Machine-learning estimates.

| Compound | Functional | Remark | Work of adhesion W_ad for rigid separation [J m-2] |
|---|---|---|---|
| film of Hf3Ru on amorphous HfSiO4 | ML-r²SCAN | a learned potential made the glass | 2.8 |
| film of crystalline WAlC2 on amorphous Al2O3, with 4.5 interfacial O atoms per nm² | ML-r²SCAN | a learned potential made the glass | 2.5 |
| Al3Pt on amorphous ZrO2 with 4.5 O/nm² between them | ML-r²SCAN | a learned potential made the glass | 3.3 |
| film of Bi3Nb on amorphous HfO2 | ML-r²SCAN | a learned potential made the glass | 0.2 |
| Y3Tl on amorphous ZrO2 with 7 O/nm² between them | ML-r²SCAN | a learned potential made the glass | 4.1 |
| film of crystalline TaAlN2 on amorphous SiO2 | ML-r²SCAN | a learned potential made the glass | 1.6 |
| W3Al on amorphous HfSiO4 | ML-r²SCAN | a learned potential made the glass | 1.5 |
| Mg3Pt on amorphous HfO2 | ML-r²SCAN | a learned potential made the glass | 2.0 |
| film of Ni3Sb on amorphous ZrO2 | ML-r²SCAN | a learned potential made the glass | 0.6 |
| PtTi3 on amorphous ZrO2 | ML-r²SCAN | a learned potential made the glass | 4.2 |
| film of crystalline TaVN2 on amorphous ZrO2 | ML-r²SCAN | a learned potential made the glass | 2.5 |
| film of MnW on amorphous ZrO2 | ML-r²SCAN | a learned potential made the glass | 3.2 |
| film of Mo3Ti on amorphous Al2O3 | ML-r²SCAN | a learned potential made the glass | 2.7 |
| film of crystalline WPbC2 on amorphous Al2O3 | ML-r²SCAN | a learned potential made the glass | 0.7 |
| film of TiMo on amorphous ZrO2 | ML-r²SCAN | a learned potential made the glass | 3.9 |
| film of Ta3Sn on amorphous HfO2 | ML-r²SCAN | a learned potential made the glass | 1.3 |
| film of Mo on amorphous HfSiO4, with 4.5 interfacial O atoms per nm² | ML-r²SCAN | a learned potential made the glass | 1.5 |
| film of Nb3Hf on amorphous Al2O3 | ML-r²SCAN | a learned potential made the glass | 3.2 |
| Hf3La on amorphous SiO2 | ML-r²SCAN | a learned potential made the glass | 2.5 |
| IrSi on amorphous ZrO2 | ML-r²SCAN | a learned potential made the glass | 2.1 |
| film of Ba3W on amorphous Al2O3 | ML-r²SCAN | a learned potential made the glass | 2.4 |
| film of In3Zr on amorphous HfO2, with 7 interfacial O atoms per nm² | ML-r²SCAN | a learned potential made the glass | 3.3 |
| film of largely disordered AgAl on amorphous Al2O3 | ML-r²SCAN | a learned potential made the glass | 1.7 |
| film of Pt3Tl on amorphous Al2O3, with 4.5 interfacial O atoms per nm² | ML-r²SCAN | a learned potential made the glass | 1.8 |